Estimates, from a fitted model

# ML-estimated bulk modulus B [GPa]
NaHgAs = 37
Ba0.3La0.7FeO2.833 = 150
Pb2SnReO6 = 120
Li3YV3Ir3O15 (P6_3/m) = 100
LiPrMgWO6 = 130
SbBr5 = 7.8
Al2Ga3N = 90
CrGe2 = 120
Nb2InN = 180
Nb6AlPN4 = 240
AlAsBr10C2 = 8
LuO = 170
TlSb2O6 = 100
FeMo2 = 260
LiNi3 = 140
TiNi8 = 190